Surrogate-model predictions

[surrogate HSE06] monoclinic HfO2, one Mn atom in an interstitial position adjacent to F on the O sublattice: fixed-charge binding energy (q = -1) = 0.71 eV
[surrogate HSE06] α-Al2O3 [R-3c], Co at an interstitial site next to C occupying one O site: binding energy (positive if they attract) (C_O(+6) + Co_i(+2) → C_O–Co_i(+8)) = -2.97 eV
[ML-estimated HSE06] 4H-SiC [P63mc], substitutional Re on the Si site immediately neighbouring a vacancy on the Si sublattice: binding energy (positive if they attract) (Re_Si(+2) + v_Si(0) → Re_Si–v_Si(+2)) = 1.2 eV